Properties predicted by machine learning for materials that may not exist (not calculations).

We ran ML-r2SCAN meta-GGA on a-SiO2/a-HfO2 (oxide layer: 75% Na + 25% Ra) (remark: a learned potential made the glass; this method failed a lab check; the HfO2 is largely crystalline) and found that its threshold voltage shift is -1.593 V.